Machine-learning estimates for possibly hypothetical materials

[ML-r2SCAN meta-GGA] (201) CdGa2SiP4 surface (P-42m): E_vac − E_VBM = 5.52 eV
[ML-HSE06 hybrid DFT] Ag2BiGaS4 (I-4), V_S (remark: further charges may be stable): (0/-) thermodynamic transition level above the valence band edge = 1.49 eV